{"formula": "Os3Si", "sg": "I4/mmm", "xc": "ML-r²SCAN", "plasma frequency [eV]": 5.07}